Calculated results with some random noise added

Calculations on the Zr-on-Al substitution as a nearest neighbour of a single Hf atom replacing Al in wurtzite AlN with approximate HSE06 yield a ε(+2/+1) above the valence band maximum of 2.99 eV. With approximate HSE06, we obtain for a nearest-neighbor pair of W in place of one In atom and Sn replacing an In atom in bixbyite In2O3 in Ia-3 a +4/+3 level relative to the VBM of 2.08 eV. With approximate HSE06, we obtain for substitutional Ca on the Zr sublattice next to a Ca atom occupying a Zr site in monoclinic ZrO2 in P21/c (remark: the host may rearrange around Ca_Zr–Ca_Zr(-2)) a ε(-2/-4) − E_V of 1.8 eV. Calculations on Pt substituting for Si paired with a S_Si substitution in diamond cubic Si in Fd-3m with approximate HSE06 yield a E_B (neutral) of 1.37 eV. With approximate HSE06, we obtain for the B_Si-O_i complex in 4H-SiC in P63mc (remark: B_Si–O_i can rearrange into a lower defect) a binding energy associated with B_Si(-1) + O_i(0) → B_Si–O_i(-1) of 1.05 eV. With approximate HSE06, we obtain for the Ti_Al-Zr_Al complex in alpha-Al2O3 in R-3c a binding energy (positive if they attract) (Ti_Al(-1) + Zr_Al(0) → Ti_Al–Zr_Al(-1)) of 1.51 eV. With approximate HSE06, we obtain for the Si_Ga-H_i complex in monoclinic Ga2O3 a complex binding energy for total charge 0 of 0.32 eV. Calculations on the first-neighbour pair formed by Li at an interstitial site and Sr substituting for Hf in monoclinic HfO2 in P21/c with approximate HSE06 (remark: the host may rearrange around Sr_Hf–Li_i(+2); a lower state of Sr_Hf–Li_i(+2) may be missing; the host may rearrange around Sr_Hf(+2)) yield a Fermi-level-dependent binding energy at the host's own trapped hole's level of -0.05 eV. Calculations on Ge on C's site next to O on C's site in diamond with approximate HSE06 yield a binding energy (positive if they attract) (Ge_C(0) + O_C(-1) → Ge_C–O_C(-1)) of 2.52 eV. Calculations on the Mg_Sc-V_Sc pair in cubic Sc2O3 in Ia-3 with approximate HSE06 (remark: Mg_Sc–v_Sc(+1) can rearrange into a lower defect; the host may rearrange around Mg_Sc–v_Sc(+1); the host may rearrange around v_Sc(+1)) yield a binding energy (positive if they attract) (Mg_Sc(0) + v_Sc(+1) → Mg_Sc–v_Sc(+1)) of 0.87 eV. Calculations on Sn on the Si sublattice and an empty O lattice site side by side in α-quartz SiO2 in P3221 with approximate HSE06 (remark: Sn_Si–v_O(+2) may not be converged) yield a fixed-charge binding energy (q = +2) of 0.46 eV.